Values estimated by a neural network for real and hypothetical materials (not simulated directly)

ML-DFT (r2SCAN) run on ZrTa3B4 [I4/m] finished: single-crystal elastic constant C66 = 223 GPa
ML-DFT-PBEsol run on Pd3InPt2TiHf2 [Cmcm, No. 63] finished: elastic modulus (E) = 151 GPa